Values estimated by a neural network for possibly hypothetical materials:

ML-r2SCAN with HSE06 band edges run on CuAlO2 (R-3m), interstitial O (remark: further charges may be stable) finished: (+/0) donor level above the valence band = 0.88 eV
ML-DD-RSH-CAM run on Y2Mo4O15 (P21/c, no. 14), Al_Mo (remark: further charges may be stable) finished: (+/0) donor level above the valence band = 3.45 eV